Machine-learning estimates, not calculations

[surrogate HSE06] baddeleyite-type hafnium oxide, Cu–Be defect pair (Cuᵢ–Be_Hf) (remark: shallow levels aren't counted): (2+/1+) double donor level above the valence band = 0.55 eV
[estimated HSE06] 4H-silicon carbide, B–Au defect pair (BSi–AuC) (remark: shallow levels aren't counted): (2+/1+) double donor level above the valence band = 0.02 eV
[ML-estimated HSE06] β-Ga2O3 in C2/m, Al on Ga's site next to P on O's site (remark: shallow levels aren't counted): (3+/1+) transition level above the valence band = 1.89 eV